tetragonal Mg2CaCdO4 in I-42m; ML-r2SCAN+rVV10; mean lattice thermal conductivity with one isotope of each element at 300 K by the Boltzmann equation in r2SCAN 19.1 W/(m K)
cubic LiAlC in F-43m, T = 300 K; ML-r²SCAN; isotopically pure lattice thermal conductivity 41 W/(m K)
ReGaSi in P4/nmm, at 300 K; ML-r2SCAN+rVV10; isotopically pure lattice thermal conductivity 18.1 W/(m K)
cubic GeAs4Se8 in F-43m, T = 300 K; ML-r2SCAN+rVV10; isotopically pure lattice thermal conductivity 0.96 W/(m K)
rhombohedral NaGaGeO4 in R3, T = 300 K; ML-r²SCAN; isotopically pure lattice thermal conductivity 3.7 W/(m K)
VZn2Ni3O9 in P21, at 300 K; ML-r2SCAN+U; isotopically pure lattice thermal conductivity 6.2 W/(m K)
tetragonal YPaO4 in I41/amd, T = 300 K; ML-r²SCAN; isotopically pure lattice thermal conductivity 8.7 W/(m K)
tetragonal Li2CaSnS4 in I-42m; ML-r2SCAN+rVV10; mean lattice thermal conductivity with one isotope of each element at 300 K by the Boltzmann equation in r2SCAN 2.62 W/(m K)
Sr4GeO6 in P4/mcc, at 300 K; ML-r²SCAN; isotopically pure lattice thermal conductivity 2.91 W/(m K)
cubic Na3AsP2O9 in F-43m, T = 300 K; ML-r²SCAN; isotopically pure lattice thermal conductivity 1.03 W/(m K)
tetragonal AgIn5Se8 in P-42m; ML-r2SCAN+rVV10; mean lattice thermal conductivity with one isotope of each element at 300 K by the Boltzmann equation in r2SCAN 1.84 W/(m K)
hexagonal GaS in P63/mmc, T = 300 K; ML-r2SCAN+rVV10; isotopically pure lattice thermal conductivity 29.6 W/(m K)
orthorhombic Sr2LaGaSi2O9 in Fmmm, T = 300 K; ML-r²SCAN; isotopically pure lattice thermal conductivity 2.88 W/(m K)
orthorhombic K2Ce9Pu3TiSO26 in Cmcm, temperature: 300; ML-r²SCAN; mean lattice thermal conductivity with one isotope of each element at 300 K by the Boltzmann equation in r2SCAN 2.78 W/(m K)
cubic Ra2BeRhO6 in Fm-3m, T = 300 K; ML-r²SCAN; isotopically pure lattice thermal conductivity 4.5 W/(m K)
rhombohedral LaAuTeS in R-3m, temperature: 300; ML-r2SCAN+rVV10; mean lattice thermal conductivity with one isotope of each element at 300 K by the Boltzmann equation in r2SCAN 0.73 W/(m K)
KGe3P3 in Pmc21, at 300 K; ML-r²SCAN; isotopically pure lattice thermal conductivity 3.4 W/(m K)
CsSc3O5 in Pmmm, at 300 K; ML-r²SCAN; isotopically pure lattice thermal conductivity 4.9 W/(m K)
Cs3Ho2I9 in Cmme, at 300 K; ML-r2SCAN+rVV10; isotopically pure lattice thermal conductivity 0.261 W/(m K)
rhombohedral MnGa4BaS8 in R3m, T = 300 K; ML-r²SCAN; isotopically pure lattice thermal conductivity 1.69 W/(m K)
monoclinic Nd6CdHg2Se12 in C2/m; ML-r2SCAN+rVV10; mean lattice thermal conductivity with one isotope of each element at 300 K by the Boltzmann equation in r2SCAN 0.75 W/(m K)
hexagonal Ca3GaN3 in P63/m, T = 300 K; ML-r²SCAN; isotopically pure lattice thermal conductivity 7.8 W/(m K)
orthorhombic CdGa10O16 in Imm2; ML-r²SCAN; mean lattice thermal conductivity with one isotope of each element at 300 K by the Boltzmann equation in r2SCAN 7.5 W/(m K)
orthorhombic Hg2BeS3 in Cmc21, T = 300 K; ML-r2SCAN+rVV10; isotopically pure lattice thermal conductivity 0.83 W/(m K)